Formula, System, Method, Heat of solution from its element [eV]
face-centered cubic Pt, Au in dilute solid solution, ML-r2SCAN meta-GGA, 0.22